| formula | symmetry | functional | remark | result |
|---|---|---|---|---|
| Ca4CN4 | P-1 | ML-r²SCAN | without LO-TO splitting | highest-frequency Γ mode without LO–TO splitting 2012 cm⁻¹ |
| Mg (10-10) on top of Nb2O5 (001) | - | ML-r2SCAN+rVV10 | this method failed a lab check | work of separation W_sep 1.6 J m-2 |